Estimates, from a fitted model

# ML-estimated heat of formation [eV/atom]; ML-estimated indentation hardness [gigapascals]
SnMn$_{7}$S$_{12}$ | -0.80, 3.0
Zr$_{2.86}$N$_{3.7}$O$_{0.3}$ (I$\bar{4}$3d, #220) | -1.89, 20
RbLiIrO3 | -1.46, 5.1
CeC | -0.47, 6.7
Sb$_{2}$Sn | -0.07, 1.3
Tl3Ni2Sb5S12 | -0.35, 0.9
BiNbCl$_{8}$ | -1.20, 1.0
YbO$_{3}$Rh | -2.32, 12
MgSb2F12 | -2.63, 1.9
SmLaSe$_{3}$ | -2.19, 2.3
Al$_{11}$Ho$_{4}$ | -0.45, 1.9
Mg$_{2}$Ti$_{4}$F | -0.72, 4.1
CaZnO2 | -2.52, 5.6
Mn$_{2}$N | -0.38, 9
Ni$_{3}$Mn$_{5}$ | -0.17, 3.6
YMg$_{3}$ | -0.14, 1.4
CaPN2 | -1.19, 13
Fe$_{3}$O$_{5}$ (P2/c, #13) | -1.67, 9
Co$_{0.99}$Ni$_{0.01}$As$_{2.92}$ | -0.25, 8
ReLiS$_{4}$ | -0.63, 2.5
NdCrTe3 | -1.02, 2.3
GdBi3 | -0.55, 0.9
Cu$_{2}$HO$_{5}$Sb | -1.18, 5.6
NbB$_{1.67}$Fe$_{0.33}$ (P6$_{3}$/mmc, #194) | -0.71, 24